These calculated values have been blurred a little, so none is exact

Crystal & Symmetry & Case & Method & Remark & Binding energy (positive if they attract) (Ba_Hf(-2) + C_O(0) → Ba_Hf–C_O(-2)) [eV] \\
\hline
monoclinic HfO2 & P21/c & Ba on Hf's site next to C on O's site & approximate HSE06 & Ba_Hf–C_O(-2) has rearranged away from the named sites; the host may rearrange around Ba_Hf–C_O(-2) & 2.11 \\